Machine-learning estimates, not calculations

compound & functional & remark & work of separation [J/m²] \\
\hline
orthorhombic Si$_{2}$N$_{2}$O(110)/orthorhombic Sr$_{2}$Ge(100) & ML-predicted r2SCAN+rVV10 & - & 2.5 \\
cubic LaMg$_{3}$(111)/cubic ScPdSb(100) & ML-predicted r2SCAN+rVV10 & this method failed a lab check: work of separation & 1.89 \\